{"formula": "Zr₂CoMoN", "sg": "P4/mmm", "xc": "ML-r2SCAN meta-GGA", "absorption cross section per unit volume of a small sphere in water from 700 to 1350 nm [μm²/μm³]": 4.58}